Estimates from a network trained on simulations for possibly hypothetical materials

ML-HSE06 + spin-orbit coupling run on ZnS1−xSex (x = 0.875)/AlxGa1−xAs (x = 0.625) interface, strained to GaAs (110) (remark: this method failed a lab check) finished: electron barrier from the first layer into the second = 0.3 eV
ML-HSE06 run on NaCdSb (P4/nmm, tetragonal), point defect V_Cd (remark: further charges may be stable) finished: transition level above valence band (0/-1) = 0.0 eV
ML-r²SCAN+rVV10 run on CsTeO2F (P2_1/c, monoclinic), (100) surface, from the bulk band edges finished: ionization energy = 5.6 eV
ML-r2SCAN run on crystalline Tc3Ta on amorphous HfO2 (remark: a learned potential made the glass; this method failed a lab check) finished: effective work function = 4.1 eV
ML-r²SCAN+U+rVV10 run on Ag2CoScF7 (Imma, orthorhombic) finished: formation energy = -2.6 eV per atom
ML-r2SCAN run on CsNaV2Se4 (P2_12_12, orthorhombic) finished: mean linear thermal expansion at 300 K = 22 ppm/K
ML-r²SCAN+U run on CaLaInMoO6 (Pc, monoclinic) finished: electron effective mass = 9 electron masses
ML-r2SCAN run on Hf4NbB4AsC (P3m1, trigonal) finished: shear modulus = 170 GPa